Rough figures, taken from calculations and perturbed at random

formula  symmetry  case  theory  remark  result
4H-SiC  P63mc  B on the Si site next to substitutional B on the Si sublattice  approximate HSE06  -  fixed-charge binding energy (q = -1) 0.48 eV
HfZrO4  Pc  substitutional Ga on the Hf sublattice paired with Ga in place of one Hf atom, an ordered alloy  approximate HSE06  the host may rearrange around Ga_Hf–Ga_Hf(+1); a lower state of Ga_Hf–Ga_Hf(+1) may be missing; the host may rearrange around Ga_Hf(+1)  binding energy with the Fermi level at the host's own trapped hole's level 1.67 eV
monoclinic ZrO2  P21/c  Ge on Zr's site next to a vacancy of Zr  approximate HSE06  Ge_Zr–v_Zr(-4) may not be converged; v_Zr can rearrange into a lower defect  binding energy at E_F = mid-gap 0.61 eV
Cu2O  Pn-3m  V_O defect and a vacant O site on neighbouring sites  approximate HSE06  -  pair binding energy at total charge -1 0.11 eV